Within ML-r²SCAN, Pt₄AgNi₄Al₂ in Immm, #71 is found to have a CIELAB lightness L* of 83. Within ML-HSE06 + spin-orbit coupling, the GaAs₁₋ₓSbₓ (x = 0.8125)–AlₓGa₁₋ₓSb (x = 0.875) heterointerface on InAs(001) is found to have an estimated bandgap of GaAs₀.₁₈₇₅Sb₀.₈₁₂₅ of 0.42 eV.